# Values estimated by a neural network for real and hypothetical materials

ML-r²SCAN gives monoclinic Na3O (space group #11) an energy of cohesion of 2.41 eV/atom.